# Learned estimates of DFT results

According to ML-r2SCAN meta-GGA, MgY2Rh2 (space group P4/mbm) has a predicted energy gap of 0.00 eV.